According to ML-r2SCAN+rVV10 with HSE06 band edges, V_Ge in Ba2InGeN in P2_1/m (remark: further charges may be stable) has a (+1/0) donor level above the valence band of 0.33 eV.
According to ML-r2SCAN with HSE06 band edges, V_O in Zn3O2(CO3) in Pbam (remark: further charges may be stable) has a (+1/0) donor level above the valence band of 2.49 eV.
At the ML-HSE06 hybrid DFT level, Cl_Se in RhSbSe in P2_13 (remark: further charges may be stable) shows a (+1/0) donor level above the valence band of 1.12 eV.
At the ML-r2SCAN with HSE06 band edges level, Sn_i in SnTiO4 in Cmmm (remark: further charges may be stable) shows a (+1/0) donor level above the valence band of 3.27 eV.
According to ML-r2SCAN with HSE06 band edges, V_O in Ge2Ta2O8(SO4) in Cc (remark: further charges may be stable) has a (+1/0) donor level above the valence band of 2.61 eV.
At the ML-r2SCAN+rVV10 with HSE06 band edges level, Ga_In in InSb in P6_3mc (remark: further charges may be stable) shows a (+1/0) donor level above the valence band of 0.01 eV.
At the ML-r2SCAN with HSE06 band edges level, O_i in Ho8Cr7WO32 in I222 (remark: further charges may be stable; 4f levels left out) shows a (+1/0) donor level above the valence band of 0.64 eV.
According to ML-DD-RSH-CAM, Ge on As's site in Sr3Si2As4 in C2/c (remark: further charges may be stable) has a (+1/0) donor level above the valence band of 0.21 eV.
According to ML-HSE06 hybrid DFT, Er_Sr in SrHg2O2Cl2 in P2_1/c (remark: further charges may be stable; 4f levels left out) has a (+1/0) donor level above the valence band of 2.83 eV.
According to ML-r2SCAN+rVV10 with HSE06 band edges, Sb on Se's site in Sb2SeS2 in Pnma (remark: further charges may be stable) has a (+1/0) donor level above the valence band of 0.58 eV.
According to ML-r2SCAN with HSE06 band edges, Pm on Pd's site in PdO2 in P42/mnm (remark: further charges may be stable; 4f levels left out) has a (+1/0) donor level above the valence band of 0.36 eV.
At the ML-HSE06 hybrid DFT level, O vacancy in InHfRuO6 in P42nm (remark: further charges may be stable) shows a (+1/0) donor level above the valence band of 1.80 eV.